Please note that all values here are machine-learned estimates of the indicated method's results, not actual calculations or measurements. Some random noise has been added.

The best-site segregation energy (interface minus semiconductor interior) obtained with estimated r2SCAN for one Be atom in place of a host Si atom at the Si(001) face beneath a layer of amorphous Y0.8Sr0.2O1.4 (remark: an idealized interface; a learned potential made the glass) is about -0.69 eV.
Q: What is the estimated r2SCAN minimum segregation energy (interface minus semiconductor interior, at the most favourable site) for the Ni3Ge/Ge(110) interface with an extra Cl atom between lattice sites (remark: an idealized interface)? A: -2.79 eV.
For the segregation energy (minimum dopant energy over interface sites minus its energy within the semiconductor) for Ta at an interstitial site at the interface between Cr3Si and Si(110) (remark: an idealized interface), the estimated r2SCAN value is -3.45 eV.
Density functional theory with estimated r2SCAN puts the relaxed separation energy per unit area for Pt(111) on α-cristobalite-type SiO2(001) with 9.7 B atoms per square nanometre trapped beneath the film (remark: not checked against measurements) at about 2.4 J/m2.
The value we adopt for the estimated r2SCAN relaxed separation work of Ti(0001) on ScN(001) (rock salt structure) with B at a dose of 5.0e14 cm^-2 where the two meet (remark: not checked against measurements) is 2.6 J/m2.
Applied to VSi-ended A15-type V3Si(001) covered first with 3.1 atoms/nm² of B and then with Cr(110) (remark: not checked against measurements), estimated r2SCAN gives the relaxed interfacial work of separation as about 4.5 J/m2.
For the complex formed when a single Nb interstitial joins a vacancy with two In on neighbouring lattice sites in germanium (remark: all defects neutral), we find the estimated HSE06 interstitial trapping energy to be about 2.3 eV.
Estimated HSE06 | a pair of adjacent defects in SrTiO3 (I4/mcm) comprising Nb occupying one Ti site and interstitial Co (remark: all defects neutral) | pair binding energy | 0.8 eV
Applied to one Se atom in place of a host O atom and a single Y atom replacing Ge side by side in GeO2 (P42/mnm), estimated HSE06 gives the binding energy (energy released when two neutral defects form a neutral pair) as 0.1 eV.
Note that the estimated HSE06 pair stabilization energy (energy saved by combining two neutral defects into a neutral complex) for an interstitial Co atom immediately neighbouring a single F atom replacing Si in Si (Fd-3m) is 2.4 eV.
The entry for a single Ta atom replacing Ti adjacent to the F_i defect in SrTiO3 records the estimated HSE06 neutral-pair binding energy (positive when the pair is more stable than its separate neutral parts) as 3.84 eV.
Note on Sc at a site normally held by Si directly beside one Na atom in an interstitial position in Si: neutral complex binding energy with estimated HSE06 is 1.79 eV.
The estimated r2SCAN+rVV10 value of the film-substrate work of separation (including relaxation, with the impurity remaining on the surface where it is more stable) for the Mo(110)/ZrN(110) (rock salt structure) stack with 12.4 Cl atoms per square nanometre between the layers (remark: this method has passed no lab check, and failed one on pairs that react) is 2.4 J/m².
For an interface between NbGe2 and Si(001) containing Sn substituting for Si (remark: an idealized interface), the segregation energy per dopant atom expected from estimated r2SCAN is -0.5 eV.
This section concerns a single S atom replacing Se and the O adatom side by side in monolayer MoSe2, whose binding energy (neutral pair relative to its separate neutral parts, positive if bound) in estimated HSE06 is 1.00 eV.
Turning to substitutional S on the As site with a vacant Ga site as its nearest neighbour in InGaAs2, the estimated HSE06 defect binding energy (pair and separate parts all uncharged, positive means bound) amounts to about 1.4 eV.
The separation energy per unit area (after relaxation, impurity kept on the side that minimizes the energy) that estimated r2SCAN assigns to ζ-Fe2N-type Mo2C(111) covered first with Cl at 12.2 atoms per nm² and then with In(101) (remark: not checked against measurements) is about 1.1 J/m².
